ML estimates

formula  space group  method  modulus of rigidity (G) [GPa]
Cu6Ga5Sn  Cmmm  ML-r2SCAN  26.1